Estimated by a model fitted to DFT

According to surrogate r2SCAN, vacancy-mediated Cl_O (V_O partner) in the -1 charge state in Y2O3 (bixbyite) has a migration barrier of 2.66 eV.

According to estimated HSE06, the nearest-neighbour configuration of Al substituting for C and Re at a site normally held by C in 4H-SiC has a binding energy of the complex formed via Al_C(0) + Re_C(+3) → Al_C–Re_C(+3) of 0.72 eV.

According to ML-predicted HSE06, a single Sc atom replacing C immediately neighbouring P on the C sublattice in C (space group Fd-3m) has a binding energy for all-neutral constituents of 3.1 eV.

According to surrogate HSE06, Cu at an interstitial site directly beside Al on the Hf sublattice in monoclinic HfO2 (space group P21/c) (remark: shallow levels aren't counted) has a location of ε(+1/0) above the valence band edge of 2.87 eV.

At the ML-estimated HSE06 level, Ba on the Hf sublattice next to the Ga_O substitutional defect in hafnon, HfSiO4 shows a binding energy of the complex formed via Ba_Hf(-2) + Ga_O(+3) → Ba_Hf–Ga_O(+1) of 3.5 eV.

At the surrogate r2SCAN level, Zr on interstitial sites [+1] in ZnTe (zinc-blende) shows a diffusion barrier of 1.65 eV.

At the estimated HSE06 level, interstitial Ga with the Ga_i defect as its nearest neighbour in beta-Ga2O3 (space group C2/m) shows a binding energy at E_F = mid-gap of -2.08 eV.

At the estimated HSE06 level, the Cl_O-N_O complex in rhombohedral LaAlO3 (space group R-3c) (remark: shallow levels aren't counted) shows an energy of the +2/+1 transition above the valence band top of 1.31 eV.

According to ML-HSE06, the nearest-neighbour configuration of Y on the Ga sublattice and a single Si atom replacing As in zinc-blende GaAs (remark: shallow levels aren't counted) has a 0/-1 level relative to the VBM of 0.24 eV.

According to ML-estimated HSE06, a nearest-neighbor pair of Sr in place of one Al atom and Li substituting for Al in alpha-Al2O3 (space group R-3c) (remark: shallow levels aren't counted) has a transition level below conduction band (+1/0) of 7.43 eV.

At the ML-estimated HSE06 level, a nearest-neighbor pair of P substituting for F and N replacing a F atom in CaF2 (space group Fm-3m) shows a binding energy with the Fermi level at the conduction band's bottom of -1.08 eV.

According to ML-HSE06, a complex of one Br atom in place of a host As atom and a single Ge atom replacing Al at nearest-neighbour separation in zinc-blende AlAs (space group F-43m) has a binding energy evaluated at the valence band's top of -0.97 eV.

At the ML-estimated HSE06 level, the first-neighbour pair formed by the Be_Mo substitutional defect and Hf on the Mo sublattice in 2H-MoS2 (remark: shallow levels aren't counted) shows a -1/-2 level, VBM-referenced of 0.7 eV.

At the ML-estimated HSE06 level, the Sc_In substitutional defect with Be at a site normally held by In as its nearest neighbour in bixbyite In2O3 (space group Ia-3) (remark: shallow levels aren't counted) shows a transition level above valence band (0/-1) of 1.24 eV.

According to estimated HSE06, Ga substituting for Si next to P on the Si site in beta-Si3N4 has a fixed-charge binding energy (q = -2) of -0.29 eV.

According to estimated HSE06, a nearest-neighbor pair of an extra, interstitial iron atom and a fluorine atom occupying an oxygen site in monoclinic ZrO2 (remark: shallow levels aren't counted) has a depth of the +4/+3 level below the CBM of 3.77 eV.

According to ML-predicted HSE06, the first-neighbour pair formed by an interstitial Co atom and Cu at an interstitial site in diamond cubic Si (space group Fd-3m) has a binding energy with pair and constituents neutral of 0.64 eV.

At the ML-estimated HSE06 level, one S atom in place of a host Ge atom and an interstitial Li atom side by side in diamond-cubic Ge shows a E_B (neutral) of 0.61 eV.

According to estimated HSE06, the Re_Zn-Sn_Ga complex in crystalline InGaZnO4, with Ga and Zn ordered in rows has a binding energy for Re_Zn(+3) + Sn_Ga(+1) → Re_Zn–Sn_Ga(+4) of -0.95 eV.

At the ML-estimated HSE06 level, vacancy-mediated Sn diffusion in GaSb (space group F-43m) (zinc-blende, on Ga's site, paired with a vacancy of Ga, charge +2) shows a migration barrier of 1.95 eV.

According to ML-HSE06, an interstitial Cl atom as a nearest neighbour of Sc at a site normally held by Mg in rock-salt MgO (remark: shallow levels aren't counted) has an energy of the +2/+1 transition below the conduction band bottom of 3.97 eV.

At the estimated HSE06 level, an extra Li atom between lattice sites adjacent to Mn at an interstitial site in zinc-blende ZnS (space group F-43m) shows a neutral-state association energy of 1.08 eV.

According to estimated HSE06, the C_N-Co_i pair in h-BN (space group P63/mmc) has an association energy for C_N(0) + Co_i(+2) → C_N–Co_i(+2) of 1.29 eV.

At the estimated HSE06 level, a nearest-neighbor pair of a hydrogen interstitial and interstitial beryllium in CuAu-I ordered InGaAs2 (an ordered alloy) shows a binding energy for Be_i(+2) + H_i(+1) + 2 e⁻ → Be_i–H_i(+1) of 0.16 eV.